## ZrGe2(010)/InAs(110)
ML-r²SCAN+rVV10 results
remark: this method failed a lab check
work per unit area to separate the interface into two free surfaces: 1.55 J m⁻²

## LiTl(110)/TiN(100)
ML-r²SCAN+rVV10 results
remark: this method failed a lab check
work per unit area to separate the interface into two free surfaces: 1.01 J m⁻²

## t-ZrO2(100)/Sb2Te3(0001)
ML-r²SCAN+rVV10 results
remark: this method failed a lab check
work per unit area to separate the interface into two free surfaces: 0.44 J m⁻²

## t-HfO2(100)/BaMg2Sb2(10-11)
ML-r²SCAN+rVV10 results
remark: this method failed a lab check
work per unit area to separate the interface into two free surfaces: 1.08 J m⁻²

## Bi(01-12)/hexagonal GaN(11-20)
ML-r²SCAN+rVV10 results
remark: this method failed a lab check
work per unit area to separate the interface into two free surfaces: 0.72 J m⁻²

## LuS(100)/Ti2O(10-10)
ML-r²SCAN+rVV10 results
remark: this method failed a lab check
work per unit area to separate the interface into two free surfaces: 2.43 J m⁻²

## Ta2Si(101)/In(101), lattice match 2
ML-r²SCAN+rVV10 results
remark: this method failed a lab check
work per unit area to separate the interface into two free surfaces: 2.45 J m⁻²

## Pm-3m K3OI(100) on P-3m1 CaMg2N2(0001)
ML-r²SCAN+rVV10 results
remark: this method failed a lab check
work per unit area to separate the interface into two free surfaces: 0.81 J m⁻²

## Al(100)/YInO3(11-20)
ML-r²SCAN+rVV10 results
remark: this method failed a lab check
work per unit area to separate the interface into two free surfaces: 1.57 J m⁻²

## P4/nmm Ba2OTe(001) on P-3m1 HfSe2(0001), fit 2
ML-r²SCAN+rVV10 results
remark: this method failed a lab check
work per unit area to separate the interface into two free surfaces: 0.35 J m⁻²

## P-3m1 La2O3(0001) on P-3m1 Sb2Te(0001)
ML-r²SCAN+rVV10 results
remark: this method failed a lab check
work per unit area to separate the interface into two free surfaces: 0.36 J m⁻²

## TlInTe2(211)/SrAu2O4(101)
ML-r²SCAN+rVV10 results
remark: this method failed a lab check
work per unit area to separate the interface into two free surfaces: 1.55 J m⁻²

## Ti5Si3(10-10)/LaSn3(100)
ML-r²SCAN+rVV10 results
remark: this method failed a lab check
work per unit area to separate the interface into two free surfaces: 2.90 J m⁻²

## Pm-3m AuZn(110) on Cmcm FeAl6(111)
ML-r²SCAN+rVV10 results
remark: this method failed a lab check
work per unit area to separate the interface into two free surfaces: 2.25 J m⁻²

## ScNi2(100)/MgO(100)
ML-r²SCAN+rVV10 results
remark: this method failed a lab check
work per unit area to separate the interface into two free surfaces: 1.22 J m⁻²

## monoclinic MoO2(010)/AgScSe2(10-14)
ML-r²SCAN+rVV10 results
remark: this method failed a lab check
work per unit area to separate the interface into two free surfaces: 0.81 J m⁻²

## Pm-3n Mo3Ga(111) on Fm-3m NdS(100)
ML-r²SCAN+rVV10 results
remark: this method failed a lab check
work per unit area to separate the interface into two free surfaces: 2.23 J m⁻²

## Fm-3m Ir(111) on Fm-3m HfC(100)
ML-r²SCAN+rVV10 results
remark: this method failed a lab check
work per unit area to separate the interface into two free surfaces: 3.66 J m⁻²

## BaTe2(112)/TaAs(001), lattice match 3
ML-r²SCAN+rVV10 results
remark: this method failed a lab check
work per unit area to separate the interface into two free surfaces: 2.45 J m⁻²

## P63/mmc BN(0001) on Cmcm NiB(110)
ML-r²SCAN+rVV10 results
remark: this method failed a lab check
work per unit area to separate the interface into two free surfaces: 0.54 J m⁻²

## Fm-3m ThSe(100) on P-3m1 TiSe2(0001)
ML-r²SCAN+rVV10 results
remark: this method failed a lab check
work per unit area to separate the interface into two free surfaces: 1.57 J m⁻²

## R-3m Sb(0001) on I-42m Zr3GeO8(001)
ML-r²SCAN+rVV10 results
remark: this method failed a lab check
work per unit area to separate the interface into two free surfaces: 0.34 J m⁻²

## P63/m Nb3S4(10-10) on I4/mmm Sr4As2O(001)
ML-r²SCAN+rVV10 results
remark: this method failed a lab check
work per unit area to separate the interface into two free surfaces: 1.18 J m⁻²

## Nb3B4(001)/La2O2Te(103)
ML-r²SCAN+rVV10 results
remark: this method failed a lab check
work per unit area to separate the interface into two free surfaces: 1.72 J m⁻²

## BaSe(100)/Bi2Se3(0001)
ML-r²SCAN+rVV10 results
remark: this method failed a lab check
work per unit area to separate the interface into two free surfaces: 0.34 J m⁻²

## CaGa4O7(100)/MoSe2(0001)
ML-r²SCAN+rVV10 results
remark: this method failed a lab check
work per unit area to separate the interface into two free surfaces: 0.47 J m⁻²

## WC(10-10)/MgTe(10-10)
ML-r²SCAN+rVV10 results
remark: this method failed a lab check
work per unit area to separate the interface into two free surfaces: 0.89 J m⁻²

## hexagonal MoTe2(0001)/Ba4P2O(001) [I4/mmm]
ML-r²SCAN+rVV10 results
remark: this method failed a lab check
work per unit area to separate the interface into two free surfaces: 0.45 J m⁻²

## Fm-3m CaTe(100) on P63/mmc WSe2(0001)
ML-r²SCAN+rVV10 results
remark: this method failed a lab check
work per unit area to separate the interface into two free surfaces: 0.30 J m⁻²

## TaSb2(001)/Ga2AsP(112) [zincblende (110)]
ML-r²SCAN+rVV10 results
remark: this method failed a lab check
work per unit area to separate the interface into two free surfaces: 1.99 J m⁻²

## P63/mmc Ti2GaC(0001) on Amm2 BaTiO3(010)
ML-r²SCAN+rVV10 results
remark: this method failed a lab check
work per unit area to separate the interface into two free surfaces: 2.69 J m⁻²

## YGa2(10-11)/PbPo(110)
ML-r²SCAN+rVV10 results
remark: this method failed a lab check
work per unit area to separate the interface into two free surfaces: 1.05 J m⁻²